Rough figures, taken from calculations and perturbed at random

Crystal; System; Theory; Remark; Defect-pair binding energy for Mg_Hf(0) + F_i(-1) → Mg_Hf–F_i(-1) [eV]
monoclinic HfO2; complex of Mg on the Hf sublattice and an extra F atom between lattice sites at nearest-neighbour separation; approximate HSE06; "Mg_Hf–F_i(-1) can rearrange into a lower defect; Mg_Hf–F_i can rearrange into a lower defect; F_i can rearrange into a lower defect"; 1.32